According to ML-r2SCAN+rVV10, ZnAl<sub>2</sub>SnO<sub>5</sub> (P2<sub>1</sub>, #4) has a conduction-band effective mass of 0.83 m_e.

At the ML-r2SCAN+rVV10 level, the U<sub>8</sub>NbZn<sub>3</sub>NiAg<sub>2</sub>Mo<sub>2</sub>(01-1) surface (P-1, #2) shows a surface energy per unit area of 1.85 J/m2.

According to ML-r2SCAN+U, Li3MnV(SbO4)2F2 (P-1) has an effective mass of a hole (m*<sub>h</sub>) of 14.4 m_e.

According to ML-DFT-r2SCAN, the Sr<sub>2</sub>SiO<sub>4</sub>(110) surface (C2/c, #15) has an E<sub>vac</sub> − E<sub>VBM</sub> of 4.89 eV.

According to ML-DFT-r2SCAN, CaZnPtAl (P6<sub>3</sub>mc, #186) has a G of 35.9 GPa.

At the ML-DFT-r2SCAN level, Sr<sub>2</sub>HfO<sub>3</sub>F<sub>2</sub> (P4/nmm, #129) shows an ε<sub>inf</sub> of 3.04.

According to ML-PBE0, RbZrF<sub>5</sub> (P2<sub>1</sub>/c, #14) has an ε<sub>inf</sub> of 2.15.

At the ML-DD-RSH-CAM with spin-orbit coupling level, C<sub>12</sub>H<sub>32</sub>CaO<sub>19</sub> (C2, #5) shows an estimated E<sub>g</sub> of 9.71 eV.

According to ML-r2SCAN with HSE06 band edges, the Te<sub>As</sub> defect in BAs (F-43m, #216) (remark: further charges may be stable) has a (0/+1) donor level above the valence band of 1.84 eV.

At the ML-r2SCAN+rVV10 with HSE06 band edges level, Nb<sub>2</sub>O<sub>5</sub>(100) with a Ga(010) overlayer shows an n-SBH of 0.27 eV.

At the ML-DFT-r2SCAN level, CoAl<sub>3</sub>O<sub>6</sub> (Ia-3, #206) shows a G of 156 GPa.

According to ML-DFT-r2SCAN, amorphous Ni44Bi48Co8 (remark: a learned potential made the glass) has a gravimetric density of 10.15 g/cm^3.

According to ML-r2SCAN+rVV10, PrGaTe<sub>2</sub> (Pmc2<sub>1</sub>, #26) has a G of 33.7 GPa.

At the ML-DFT-r2SCAN level, Li4Y3AlS8 (P21/c) shows an effective mass of a hole (m*<sub>h</sub>) of 1.03 m_e.

At the ML-DFT-HSE06 level, S on Nb's site in LaNbO4 (C2/c) (remark: further charges may be stable) shows a (0/+1) donor level above the valence band of 3.10 eV.

At the ML-r2SCAN+rVV10 level, Er7H15C10Se7O9 (Cmcm) (remark: 4f levels left out) shows an estimated E<sub>g</sub> of 2.22 eV.